Machine-learning estimates, not calculations

{"formula": "monoclinic HfO2", "sg": "P21/c", "case": "Hf on O's site next to interstitial Li", "xc": "surrogate HSE06", "Eb (positive = bound) for neutral pair from neutral constituents [eV]": 1.39}
{"formula": "4H-SiC", "case": "(Sn(Si) + S(C)) complex", "xc": "ML-HSE06", "Eb (positive = bound) for EF at midgap [eV]": -0.14}
{"formula": "hexagonal La2O3", "sg": "P-3m1, trigonal", "case": "(Sb(La) + Hf(La)) complex", "xc": "ML-HSE06", "Eb (positive = bound) for neutral pair from neutral constituents [eV]": 0.67}
{"formula": "C", "sg": "Fd-3m, cubic", "case": "(V(C) + Ge(C)) complex", "xc": "ML-HSE06", "remark": "shallow levels aren't counted", "(0/-1) acceptor level below the conduction band [eV]": 3.45}